{"formula": "In0.75Ga0.25As/In0.4375Al0.5625As on Al0.125Ga0.875P(001)", "xc": "ML-HSE06 + spin-orbit coupling", "remark": "this method failed a lab check", "band offset CBM(In₀.₄₃₇₅Al₀.₅₆₂₅As) − CBM(In₀.₇₅Ga₀.₂₅As) [eV]": 0.43}
{"formula": "a-ZnSnGaOx (Zn:Sn:Ga = 68:21:11)", "xc": "ML-r2SCAN meta-GGA", "remark": "a learned potential made the glass", "low-frequency dielectric constant": 13.6}
{"formula": "Ge8H8S2O4", "sg": "P-1", "xc": "ML-r2SCAN+rVV10", "effective hole mass [m_e]": 1.39}
{"formula": "ZnCdSe (Zn fraction 0.0625)–MgSSe (Se fraction 0.9375) heterointerface (substrate: In₀.₄₃₇₅Al₀.₅₆₂₅As(110))", "xc": "ML-HSE06 + spin-orbit coupling", "remark": "this method failed a lab check", "band offset CBM(MgS₀.₀₆₂₅Se₀.₉₃₇₅) − CBM(Zn₀.₀₆₂₅Cd₀.₉₃₇₅Se) [eV]": 1.20}
{"formula": "vanadium tungsten oxide (V₂W₂O₁₁)", "sg": "No. 12", "xc": "ML-HSE06 hybrid DFT", "predicted electronic band gap [eV]": 2.35}
{"formula": "Cu₅Ni₂ intermetallic", "sg": "No. 123", "xc": "ML-r2SCAN+rVV10", "formation energy from the elements [eV atom⁻¹]": 0.04}
{"formula": "GaAsP (P fraction 0.875)–Si₀.₅₉₃₇₅Ge₀.₂₈₁₂₅Sn₀.₁₂₅ heterointerface (substrate: Ge(001))", "xc": "ML-HSE06 + spin-orbit coupling", "remark": "this method failed a lab check", "band offset VBM(GaAs₀.₁₂₅P₀.₈₇₅) − VBM(Si₀.₅₉₃₇₅Ge₀.₂₈₁₂₅Sn₀.₁₂₅) [eV]": -0.40}
{"formula": "TaCoRhZn intermetallic", "sg": "No. 216", "case": "Rh and Co on each other's sites, charge: 0", "xc": "ML-r2SCAN meta-GGA", "formation energy of a close antisite pair [eV]": 0.14}